* Sc4Al4Se11 (P1, triclinic): ML-r2SCAN meta-GGA electronic part of the relative permittivity at the r²SCAN level 7.53
* Ca3N2 (C2/m, monoclinic): ML-r2SCAN meta-GGA electronic part of the relative permittivity at the r²SCAN level 5.68
* RbHf4Ta2N9 (P-1, triclinic): ML-r2SCAN meta-GGA electronic part of the relative permittivity at the r²SCAN level 5.86
* Sr2IrO5 (C2/c, monoclinic): ML-HSE06 hybrid DFT high-frequency dielectric constant 5.42